Surrogate-model predictions

Task: estimate the ML-predicted r2SCAN+rVV10 result for I4/mmm TiH2 (101) on an I4/mcm Zr2Ni (110) substrate.
Answer: separation work 2.65 J m-2

Task: estimate the ML-predicted r2SCAN+rVV10 result for C2/m Nb2Se (001) on a C2/m NbAs2 (20-1) substrate.
Answer: separation work 1.86 J m-2